Approximate values from a learned model for known or invented materials (not first-principles results).

monoclinic Mg3 Mn3 S1 Se2 in P21/m | ML-r2SCAN+rVV10 and r2SCAN | Frohlich coupling strength for holes: 1.70
cubic Hg1 Se4 Zn3 in P-43m | ML-r2SCAN | Frohlich coupling strength for holes: 0.99
monoclinic Ho3 Pr1 S6 in P21/m | ML-r2SCAN | Frohlich coupling strength for holes: 1.65
orthorhombic Ga1 In1 Se3 in Cmc21 | ML-r2SCAN+rVV10 and r2SCAN | Frohlich coupling strength for holes: 1.11
trigonal Ba2 Ga2 S3 Te2 in P-3m1 | ML-r2SCAN+rVV10 and r2SCAN | Frohlich coupling strength for holes: 1.71
monoclinic Ba2 Ca1 Ga2 P4 in C2/m | ML-r2SCAN+rVV10 and r2SCAN | Frohlich coupling strength for holes: 1.10
tetragonal I1 O1 Y1 in P4/nmm | ML-r2SCAN | Frohlich coupling strength for holes: 3.19
monoclinic H29C17N5O4 in P21 | ML-r2SCAN+rVV10 and r2SCAN | Frohlich coupling strength for holes: 6.9
AlCoO3 in P63/mmc | ML-r2SCAN | Frohlich coupling strength for holes: 2.59
hexagonal Cu1 La3 Sn1 Te7 in P63 | ML-r2SCAN+rVV10 and r2SCAN | Frohlich coupling strength for holes: 0.89
rhombohedral S3 Sc4 Te3 in R3m | ML-r2SCAN+rVV10 and r2SCAN | Frohlich coupling strength for holes: 0.79
monoclinic Al2 Ba2 P4 Sr1 in C2/m | ML-r2SCAN+rVV10 and r2SCAN | Frohlich coupling strength for holes: 1.27